Surrogate-model predictions

Vanadium in an interstitial position complexed with a substitutional Sr impurity at the Hf site in m-hafnium(IV) oxide was studied in ML-predicted hybrid DFT (HSE06), where its pairing energy (energy released on pairing) for Fermi energy at the conduction band edge equals -0.19 eV.